Estimated by a model fitted to DFT

| compound | space group | system | method | result |
|---|---|---|---|---|
| SiC | - | Re_Si + V_Si complex in the -1 charge state, 3C | ML-estimated r2SCAN | diffusion barrier 4.19 eV |
| ZrO2 | P42/nmc | Mg_Zr + V_Zr complex in the -6 charge state, tetragonal | surrogate HSE06 | kinetic barrier to long-range diffusion 2.6 eV |